Machine-learning estimates for possibly hypothetical materials.

With ML-r²SCAN+rVV10, we obtain for amorphous La45Al40Si15 oxide (remark: a learned potential made the glass) a formation energy per atom of -3.47 eV atom⁻¹.
Calculations on NiMoWP metallic glass (atomic ratio Ni:Mo:W:P = 44:18:15:23) with ML-r²SCAN (remark: a learned potential made the glass) yield a formation energy per atom of -0.19 eV atom⁻¹.
Calculations on amorphous La48Hf47Pb5 oxide with ML-r²SCAN+rVV10 (remark: a learned potential made the glass) yield a formation energy per atom of -3.66 eV atom⁻¹.
With ML-r²SCAN+rVV10, we obtain for a-Ta–Ga–Ti–O (15.9 at.% Ta, 10 at.% Ga, 6.5 at.% Ti and 67.6 at.% O) (remark: a learned potential made the glass) a formation energy per atom of -2.81 eV atom⁻¹.
Calculations on a-Ti–Ge–Zr–O (14 at.% Ti, 13 at.% Ge, 6.3 at.% Zr and 66.7 at.% O) with ML-r²SCAN+rVV10 (remark: a learned potential made the glass) yield a formation energy per atom of -2.74 eV atom⁻¹.
With ML-r²SCAN+rVV10, we obtain for a-GeSiS (atomic ratio Ge:Si:S = 46:38:16) (remark: a learned potential made the glass) a formation energy per atom of 0.02 eV atom⁻¹.
Calculations on a-Zr–Na–Ga–O (17.3 at.% Zr, 13.9 at.% Na, 10.9 at.% Ga and 57.9 at.% O) with ML-r²SCAN+rVV10 (remark: a learned potential made the glass) yield a formation energy per atom of -2.83 eV atom⁻¹.
With ML-r²SCAN+rVV10, we obtain for amorphous Al78Ta15Ti7 oxide (remark: a learned potential made the glass) a formation energy per atom of -3.20 eV atom⁻¹.
Calculations on amorphous Al43Se34Zr15B8 oxynitride with 16% N with ML-r²SCAN+rVV10 (remark: a learned potential made the glass) yield a formation energy per atom of -2.34 eV atom⁻¹.
Calculations on a-Zn–Sn–Ga–O (30.2 at.% Zn, 8.4 at.% Sn, 5.8 at.% Ga and 55.7 at.% O) with ML-r²SCAN+rVV10 (remark: a learned potential made the glass) yield a formation energy per atom of -1.67 eV atom⁻¹.
With ML-r²SCAN+rVV10, we obtain for Al₄C metallic glass (mass density 1.972 g cm⁻³) (remark: a learned potential made the glass) a formation energy per atom of 0.23 eV atom⁻¹.
Calculations on a-AlSe₃ with ML-r²SCAN+rVV10 (remark: a learned potential made the glass) yield a formation energy per atom of -0.45 eV atom⁻¹.